Estimates, from a fitted model

For each compound: ML-estimated bandgap [electron-volts]; ML-estimated mean atomic volume [Å³]
NaIn1.2Ga1.8S5: 3.20 24
Cmc21 CuPFeSe2: 1.04 18.8
AsCl3CoSe: 2.31 25
La0.98Ce0.02InTe2: 0.54 32
AgGa3Te5: 1.19 30
Sr2.97Ba0.03Bi1.06N0.97O0.05: 0.88 28
Cs0.31Na0.69SnI3 (Pnma, no. 62): 1.73 40
Fe0.2Ru0.8Sb2 (Pnnm, no. 58): 0.16 21
Ag2GeS1.22Te1.78: 0.80 26
GaAs0.96P0.04 (F-43m, no. 216): 1.45 23
Fe2Sb4PdSe4O15: 1.92 15.0
Ag2.39Ba6Sn4.61S16: 1.96 27
Al0.95In0.05N: 5.43 10.7
SrZrAl2O6 (R-3c, no. 167): 5.94 10.6
GdTeAsO: 1.01 22
Al0.098Ga0.902N: 3.55 11.4
In0.87Ni0.13TaO4: 4.43 11.9
KSnP0.01Au0.99S3: 2.33 27
Ti(WO4)2: 3.44 16.6
Hf2Mg2V2O11: 3.14 12.4
Te0.8BrO1.2: 2.92 22
Bi2Se2.76S0.24: 0.48 28
LaGaSSeO: 2.36 21
Cu0.6375Tl0.1125Ag0.2InTe2: 0.87 31
CsDySiTe4: 1.53 37
Cs0.78Rb0.22SnI3: 1.34 45
K2MgSb(SH)S3: 2.76 25
Mo3Hg3SO12: 3.06 15.2
Nd0.03La0.97PO3: 5.60 13.9
RbScFe2O5: 1.93 13.3
La2TeS2: 2.42 29
Sr0.95Ti0.995Zn0.005O3: 3.22 11.8